Surrogate-model predictions (not calculations)

compound, theory, remark, predicted Tauc band gap [eV]
"a-Si–Ti–O–N (36.7 at.% Si, 3.2 at.% Ti, 20.4 at.% O and 39.6 at.% N)", ML-r2SCAN with HSE06's shift, a learned potential made the glass; this method failed a lab check, 3.51